Surrogate-model predictions

formula; functional; remark; work of separation [J m⁻²]
orthorhombic Sr2GeSe4(100)/tetragonal Ba3SiO5(112) junction; surrogate r2SCAN+rVV10; -; 1.24
monoclinic LaTaO4(100)/hexagonal CaP(10-10) junction; surrogate r2SCAN+rVV10; -; 1.35
orthorhombic YGe3(001)/cubic CoAl(111) junction; surrogate r2SCAN+rVV10; -; 3.95
Pm-3n V3Ge(100) on Fm-3m BaS(100); surrogate r2SCAN+rVV10; this method failed a lab check: work of separation; 1.75